1. Fm-3m NiSi2(111) on Pnma YF3(010): ML-r2SCAN+rVV10 (remark: this method failed a lab check) work per unit area to separate the interface into two free surfaces 0.35 J/m^2